Calculated results with some random noise added

alpha-GaN, P substituting for N and a vacancy left by a missing Ga atom on neighbouring sites by approximate HSE06 (remark: P_N–v_Ga can rearrange into a lower defect) -> binding energy for P_N(0) + v_Ga(-3) → P_N–v_Ga(-3) 1.05 eV